{"compound": "Na3SrMgBr6Cl", "space_group": "C2/c", "method": "ML-r²SCAN+rVV10 shifted to the HSE06 gap", "birefringence at long wavelengths": 0.0094}
{"compound": "Y3SbSe6", "space_group": "Cmc21", "method": "ML-r²SCAN shifted to the HSE06 gap", "birefringence at long wavelengths": 0.246}